Surrogate-model predictions

With surrogate HSE06, we obtain for Cl on O's site next to W on Al's site in α-Al2O3 (space group R-3c) (remark: shallow levels aren't counted) a (2−/1−) CTL above the VBM of 7.31 eV. With surrogate HSE06, we obtain for Al<sub>Ge</sub>-In<sub>Ge</sub> in diamond-cubic Ge (remark: shallow levels aren't counted) a (1−/0) CTL above the VBM of 0.15 eV. Calculations on a vacancy of O next to a vacancy of O in monoclinic ZrO2 (space group P21/c) with ML-predicted HSE06 yield a binding energy for neutral defects (energy released on pairing) of 0.12 eV. With ML-estimated HSE06, we obtain for Cr<sub>i</sub>-Li<sub>i</sub> in diamond cubic Si (remark: shallow levels aren't counted) a (1+/2+) CTL below the CBM of 0.51 eV. Calculations on V<sub>In</sub>-Ni<sub>i</sub> in cubic In<sub>2</sub>O<sub>3</sub> with surrogate HSE06 yield a binding energy for neutral defects (energy released on pairing) of 3.74 eV. With ML-HSE06, we obtain for vacancy-mediated C diffusion on the O sublattice in monoclinic HfO<sub>2</sub> (space group No. 14) (2+ charge state) a migration barrier of 2.45 eV. With surrogate HSE06, we obtain for C<sub>N</sub>-W<sub>B</sub> in c-BN (remark: shallow levels aren't counted) a (1−/0) CTL above the VBM of 5.41 eV. With surrogate HSE06, we obtain for Sn on B's site next to interstitial Ni in cubic BAs (space group F-43m) a binding energy for Fermi level in the middle of the gap (energy released on pairing) of -0.06 eV. With estimated HSE06, we obtain for vacancy-mediated Nb diffusion on the C sublattice in diamond-cubic C (space group No. 227) (1- charge state) a migration barrier of 9.46 eV. With ML-HSE06, we obtain for Si<sub>Mo</sub>-K<sub>i</sub> in 2H-MoS<sub>2</sub> a binding energy for Si<sub>Mo</sub><sup>2-</sup> + K<sub>i</sub><sup>1+</sup> -> (Si<sub>Mo</sub>–K<sub>i</sub>)<sup>1-</sup> (energy released on pairing) of 1.13 eV. Calculations on W on Si's site next to Zn on C's site in 4H-SiC (space group P63mc) with ML-HSE06 yield a binding energy for neutral defects (energy released on pairing) of 3.59 eV. With estimated HSE06, we obtain for C on Sn's site next to F on O's site in rutile SnO2 (space group P42/mnm) a binding energy for C<sub>Sn</sub><sup>1+</sup> + F<sub>O</sub><sup>1+</sup> -> (C<sub>Sn</sub>–F<sub>O</sub>)<sup>2+</sup> (energy released on pairing) of 0.7 eV. With surrogate HSE06, we obtain for Pt hopping between interstitial positions in bixbyite Sc<sub>2</sub>O<sub>3</sub> (space group No. 206) (2+ charge state) a migration barrier of 1.96 eV. With ML-predicted r2SCAN, we obtain for Sn hopping between interstitial positions in zinc blende ZnSe (space group No. 216) (4+ charge state) a migration barrier of 1.6 eV. With surrogate HSE06, we obtain for V<sub>P</sub>-Cr<sub>i</sub> in zinc blende InP (space group No. 216) (remark: shallow levels aren't counted) a (1−/0) CTL above the VBM of 1.31 eV. Calculations on Ge<sub>In</sub>-Zn<sub>Ga</sub> in InGaZnO<sub>4</sub> (space group No. 10) (chemically ordered alloy) with ML-estimated HSE06 yield a binding energy for Fermi level at the valence band maximum (energy released on pairing) of 0.1 eV. Calculations on Al<sub>In</sub>-F<sub>As</sub> in CuAu-type In<sub>0.5</sub>Ga<sub>0.5</sub>As (chemically ordered alloy) with estimated HSE06 yield a binding energy for neutral defects (energy released on pairing) of 0.33 eV. Calculations on interstitial Cr next to interstitial Cu in Si2N2O (space group Cmc21) with ML-estimated HSE06 yield a binding energy for Cr<sub>i</sub><sup>0</sup> + Cu<sub>i</sub><sup>0</sup> -> (Cr<sub>i</sub>–Cu<sub>i</sub>)<sup>0</sup> (energy released on pairing) of 1.43 eV. Calculations on C on O's site next to interstitial Li in rutile GeO2 (space group P42/mnm) with surrogate HSE06 (remark: shallow levels aren't counted) yield a (5+/7+) CTL above the VBM of 0.47 eV. Calculations on vacancy-mediated F diffusion on the O sublattice in rutile TiO<sub>2</sub> (space group No. 136) (3+ charge state) with surrogate r2SCAN yield a migration barrier of 0.92 eV. With surrogate HSE06, we obtain for C on Hf's site next to La on Si's site in HfSiO4 (space group I41/amd) a binding energy for C<sub>Hf</sub><sup>0</sup> + La<sub>Si</sub><sup>0</sup> -> (C<sub>Hf</sub>–La<sub>Si</sub>)<sup>0</sup> (energy released on pairing) of 2.24 eV. With ML-HSE06, we obtain for Ca on Si's site next to S on N's site in beta-Si3N4 (space group P63/m) a binding energy for Fermi level at the conduction band minimum (energy released on pairing) of -0.67 eV. Calculations on Cu<sub>i</sub>-N<sub>i</sub> in low quartz (SiO<sub>2</sub>) with ML-HSE06 yield a binding energy for Fermi level at the valence band maximum (energy released on pairing) of -2.52 eV. With ML-estimated HSE06, we obtain for Sc<sub>Hf</sub>-Si<sub>O</sub> in ordered Hf<sub>0.5</sub>Zr<sub>0.5</sub>O<sub>2</sub> (space group No. 7) (chemically ordered alloy) (remark: shallow levels aren't counted) a (3−/1−) CTL above the VBM of 3.71 eV.